Q: What does ML-r²SCAN+rVV10 give for Bi(0001) on WSi2(001) (molybdenum disilicide structure) (remark: this method failed a lab check)?
A: The work of separation is 1.01 J/m².

Task: estimate the ML-r²SCAN+rVV10 with HSE06 band edges result for monolayer SnS on Ga(010) (remark: this method failed a lab check).
Answer: electron barrier 0.89 eV

Task: estimate the ML-DFT-r2SCAN result for the interface between Y5Ge3 and CdSe(10-10).
Answer: interface energy -1.57 J/m²

Task: estimate the ML-r²SCAN+rVV10 with HSE06 band edges result for a C-on-O substitution (C_O) in Sr4As2O in I4/mmm, No. 139 (under the most favorable growth conditions for the defect) (remark: further charges may be stable).
Answer: formation energy with Fermi level in mid gap 2.67 eV